Compound  Functional  Remark  Result
Au2S3O10 bilayer  ML-r²SCAN+rVV10  this method failed a lab check  separation work 0.25 J/m2
amorphous Si55Nb34Cu11 oxide  ML-r²SCAN+rVV10  a learned potential made the glass  mass density 3.2 g/cc